# A fitted model's guesses for possibly hypothetical materials (not simulated directly)

ML-DFT-r2SCAN gives a dilute Cr solute in body-centered tetragonal indium a heat of solution from its element of 0.83 eV.

ML-r²SCAN+rVV10 on a learned potential's paths gives O vacancy diffusion in CaTi₂O₅ (space group Pbam, orthorhombic) (ion charge: -2, path: the easiest) a migration barrier of 0.60 eV.

ML-r²SCAN+D3 predicts that amorphous Ge29Si10Se61 (remark: a learned potential made the glass) has a formation energy of -0.24 eV/atom.

ML-DFT-r2SCAN gives La6In5N (space group R-3c) a bulk modulus of 51.2 GPa.

ML-DFT-r2SCAN predicts that the Fe₃Al₂Sn₂ (011) surface (space group Immm, orthorhombic) has a work function of 4.44 eV.

ML-DFT-r2SCAN predicts that NaZn₄As₃ (space group Cmcm, orthorhombic) has a formation energy of -0.33 eV per atom.

ML-DD-RSH-CAM predicts that Sb on Te's site in Rb2Te3 (space group Pnma) (remark: further charges may be stable) has a transition level above valence band (+1/0) of 0.28 eV.

ML-r²SCAN with HSE06 band edges predicts that a Mg vacancy (VMg) in Li₂Mg₂(SO₄)₃ (space group Pbcn, orthorhombic) (under the most favorable growth conditions for the defect) (remark: further charges may be stable) has a formation energy with Fermi level in mid gap of -0.50 eV.

ML-DFT-r2SCAN predicts that crystalline W3ZrN4 on amorphous ZrO2 with 4.5 O/nm² between them (remark: a learned potential made the glass) has a unrelaxed work of separation of 4.67 J/m².

ML-DFT-r2SCAN gives La₈Mg₇Cu₂Rh₅ (space group P1, triclinic) a formation energy of -0.46 eV per atom.

ML-r²SCAN+rVV10 with HSE06 band edges gives Fm3̄m Ba₂MgWO₆(100) covered by Fm3̄m SrO(100) a valence offset (film less substrate) of 0.40 eV.

ML-r²SCAN+rVV10 predicts that the Fm3̄m CaF₂(111)/Immm CsS(010) interface (remark: this method failed a lab check) has a work of separation of 0.34 J/m².

ML-DFT-PBEsol gives the PdPtTe₃ (0001) surface (space group R3̄m, rhombohedral) a work function of 4.78 eV.

ML-DFT-HSE06 predicts that CdCu2ZnF8 (space group P-1) has an electronic permittivity of 2.38.

ML-r²SCAN+rVV10 predicts that the I4₁/a BaWO₄(001)/C2/c LuNbO₄(110) interface (remark: this method failed a lab check) has a work of separation of 1.20 J/m².

ML-DFT-r2SCAN gives Zr₆Al₆Ge₆Pb₃O₃₈ (space group P2₁/c, monoclinic) a static dielectric constant of 20.7.

ML-DFT-r2SCAN gives amorphous Ge-Mg-O (cation ratio Ge:Mg = 78:22) (remark: a learned potential made the glass) a static dielectric constant of 7.7.

ML-DFT-r2SCAN predicts that Sr and La on each other's sites in La₅Sr₂ (space group C2/c, monoclinic) (charge: 0) has an energy to exchange two nearby atoms of 0.02 eV.

ML-DFT-r2SCAN gives Li₃Ti₂O₅ (space group Immm, orthorhombic) a shear modulus of 107 GPa.

ML-r²SCAN+rVV10 predicts that Rb2La6SnGeS6 (space group P4mm) has a bulk modulus of 50.2 GPa.

ML-DFT-r2SCAN predicts that Ba₃Ge₄Se (space group Pc, monoclinic) has an electronic permittivity by r2SCAN of 9.0.

ML-r²SCAN, with HSE06's ε∞ gives LiLu₂FeS₆ (space group P312, trigonal) a static dielectric constant of 22.7.

ML-r²SCAN+rVV10 with HSE06 band edges gives the Fm3̄m Ag(110)/Pmmn CrSBr(001) interface (remark: this method failed a lab check) an electron barrier of 0.33 eV.

ML-r²SCAN+U gives Ba₃Fe₃NbGe₂Te₁₄ (space group P321, trigonal) (remark: without LO-TO splitting) a highest zone-center phonon of 272 cm⁻¹.